Every entry in this file is a machine-learned estimate of what the listed functional would return, not a calculated or measured result. Some random noise has been added.

ML-estimated HSE predicts the binding energy (positive if they attract) (between neutral defects) for a Br(S)-Te(S) pair in 2H-WS₂ (P6₃/mmc, No. 194) to be 0.3 eV.
Checked the ML-estimated r²SCAN bulk-to-interface transfer energy (dopant energy at the best interface site minus that in the semiconductor) for one sodium atom in an interstitial position at an interface site in the NiSb/SiGe(001) stack (remark: an idealized interface) and got -2.1 eV.
Within the ML-estimated HSE approximation, the pair binding energy (neutral pair from neutral constituents, energy released on pairing) for Ni_i-Li_Ge in Ge (germanium) takes the value 2.5 eV.
Method: ML-estimated r²SCAN; property: interface segregation energy; structure: indium at a site normally held by Si at the junction of NbAu2 and Si(111) (remark: an idealized interface); value: about -1.7 eV.
According to ML-estimated HSE, the pair binding energy (neutral pair from neutral constituents, > 0 is attractive) for a vacancy of N next to Ba on Al's site in wurtzite AlN (P63mc) equals 6.4 eV.
Property: binding energy (positive if they attract) (between neutral defects); system: a vacancy of O next to Bi on Al's site in alpha-Al2O3 (R-3c); ML-estimated HSE value: 3.6 eV.
For a calcium vacancy complexed with chlorine on the fluorine site in CaF₂ (Fm3̄m), the ML-estimated HSE E_b (neutral pair from neutral constituents, positive = bound) is about 1.60 eV.
